Surrogate-model predictions

## Pd7Se4 (010) [P21212]/ZnPdF6 (01-12) [R-3] junction
surrogate r2SCAN+rVV10 results
remark: this method failed a lab check: work of separation
work of separation W_sep: 1.1 J/m^2

## yttrium tantalate (001) [P2/c]/copper zinc germanium sulfide (001) [I-42m] junction
surrogate r2SCAN+rVV10 results
work of separation W_sep: 0.9 J/m^2

## gold (100) [Fm-3m]/magnesium silicon arsenide (101) [I-42d] junction
surrogate r2SCAN+rVV10 results
remark: this method failed a lab check: work of separation
work of separation W_sep: 1.7 J/m^2

## lead selenide (110) [Fm-3m]/strontium chloride (111) [Fm-3m] junction
surrogate r2SCAN+rVV10 results
work of separation W_sep: 0.3 J/m^2

## distrontium silicide (100) [Pnma]/ferric oxide (10-11) [R-3c] junction
surrogate r2SCAN+rVV10 results
work of separation W_sep: 2.6 J/m^2

## ruthenium (0001)/Ta-terminated CuAl2-type ditantalum boride (001) interface
surrogate r2SCAN+rVV10 results
remark: this method has passed no lab check, and failed one on pairs that react
work of separation W_sep: 5.9 J/m^2

## dititanium oxide (10-10) [P-3m1]/thulium (0001) [P63/mmc] junction
surrogate r2SCAN+rVV10 results
work of separation W_sep: 3.4 J/m^2

## Fm-3m PrH2(110) on P21/c La2Si2O7(011)
surrogate r2SCAN+rVV10 results
remark: this method failed a lab check: work of separation
work of separation W_sep: 1.2 J/m^2

## Ta2Se (001) [P4/nmm]/silicon (100) [Fd-3m] junction
surrogate r2SCAN+rVV10 results
remark: this method failed a lab check: work of separation
work of separation W_sep: 0.6 J/m^2

## sodium azide (01-12) [R-3m]/barium tungstate (101) [I41/a] junction
surrogate r2SCAN+rVV10 results
work of separation W_sep: 0.3 J/m^2

## ditantalum silicide (101) [I4/mcm]/copper zinc germanium sulfide (103) [I-42m] junction
surrogate r2SCAN+rVV10 results
remark: this method failed a lab check: work of separation
work of separation W_sep: 2.7 J/m^2

## P6/mmm ThNi2(10-10) on C2/m NbSb2(001)
surrogate r2SCAN+rVV10 results
work of separation W_sep: 3.9 J/m^2

## iron rhodium (100) [Pm-3m]/Hf5Te4 (110) [I4/m] junction
surrogate r2SCAN+rVV10 results
work of separation W_sep: 2.1 J/m^2

## V8N (100) [P42/mnm]/lanthanum copper oxyselenide (100) [P4/nmm] junction
surrogate r2SCAN+rVV10 results
remark: this method failed a lab check: work of separation
work of separation W_sep: 2.5 J/m^2

## bismuth germanate (100) [I-43d]/Bi12GeO20 (100) [I23] junction
surrogate r2SCAN+rVV10 results
work of separation W_sep: 1 J/m^2

## LaZn (111) [Pm-3m]/gallium(II) sulfide (0001) [P63/mmc] junction
surrogate r2SCAN+rVV10 results
remark: this method failed a lab check: work of separation
work of separation W_sep: 0.8 J/m^2

## rhenium (0001) [P63/mmc]/tantalum(V) nitride (001) [Cmcm] junction
surrogate r2SCAN+rVV10 results
remark: this method failed a lab check: work of separation
work of separation W_sep: 2.9 J/m^2

## dihafnium silicide (101) [I4/mcm]/LaRh (010) [Cmcm] junction
surrogate r2SCAN+rVV10 results
work of separation W_sep: 2.3 J/m^2

## KLaTe2 (0001) [R-3m]/lithium antimonide (111) [Fm-3m] junction
surrogate r2SCAN+rVV10 results
work of separation W_sep: 0.6 J/m^2

## PmPo (100) [Fm-3m]/calcium fluoride (111) [Fm-3m] junction
surrogate r2SCAN+rVV10 results
remark: this method failed a lab check: work of separation
work of separation W_sep: 0.4 J/m^2

## tantalum dioxide (110) [P42/mnm]/zirconium ditelluride (0001) [P-3m1] junction
surrogate r2SCAN+rVV10 results
work of separation W_sep: 0.5 J/m^2

## RbTmO2 (0001) [R-3m]/Bi4Te3 (10-14) [R-3m] junction
surrogate r2SCAN+rVV10 results
work of separation W_sep: 0.4 J/m^2

## Pt2B (0001) [P63/mmc]/hafnium digermanide (010) [Cmcm] junction
surrogate r2SCAN+rVV10 results
work of separation W_sep: 3.7 J/m^2

## nickel (100) [Fm-3m]/Ti2AlC (0001) [P63/mmc] junction
surrogate r2SCAN+rVV10 results
work of separation W_sep: 5.3 J/m^2

## trinickel diselenide (10-11) [R32]/strontium sulfide (100) [Fm-3m] junction
surrogate r2SCAN+rVV10 results
remark: this method failed a lab check: work of separation
work of separation W_sep: 1 J/m^2

## tantalum phosphide (001) [I41md]/HoRh (100) [Pm-3m] junction
surrogate r2SCAN+rVV10 results
work of separation W_sep: 5.3 J/m^2

## zirconium diboride (10-11) [P6/mmm]/thorium diselenide (100) [Pnma] junction
surrogate r2SCAN+rVV10 results
remark: this method failed a lab check: work of separation
work of separation W_sep: 1.2 J/m^2

## dimolybdenum carbide (101) [Pbcn]/Zr2Se (010) [Pnnm] junction
surrogate r2SCAN+rVV10 results
work of separation W_sep: 3.9 J/m^2

## C2/c Ba2ZnO3(010) on Fm-3m PbF2(110)
surrogate r2SCAN+rVV10 results
work of separation W_sep: 0.6 J/m^2

## tantalum nitride (10-10) [P-6m2]/potassium telluride (111) [Fm-3m] junction
surrogate r2SCAN+rVV10 results
remark: this method failed a lab check: work of separation
work of separation W_sep: 0.4 J/m^2

## copper (110) [Fm-3m]/Pt3Ge2 (100) [Pnma] junction
surrogate r2SCAN+rVV10 results
work of separation W_sep: 3.7 J/m^2

## Cmcm TaB(010) on P6/mmm TaB2(0001)
surrogate r2SCAN+rVV10 results
work of separation W_sep: 6.1 J/m^2